Estimated by a model fitted to DFT

At the surrogate r²SCAN+rVV10 level, Pm-3m YPt3(100) on P6/mmm SrAg5(0001) shows an ideal work of separation (W_sep) of 3.23 J m-2.